## orthorhombic InBi2AgSe5 (Cmc21)
ML-r2SCAN+rVV10 results
average electron effective mass: 0.34 m0

## ML PtTe2 in contact with Pd(111)
ML-r2SCAN+rVV10 results
unrelaxed work of separation W_sep: 1.93 J m-2

## trigonal AgP2S2 (P-3m1), (20-21) surface plane
ML-r²SCAN results
γ_surf: 0.20 J m-2

## Bi(0001)/polar orthorhombic hafnia-structured ZrO2(210)
ML-r2SCAN+rVV10 with HSE06 band edges results
electron Schottky barrier: 2.22 eV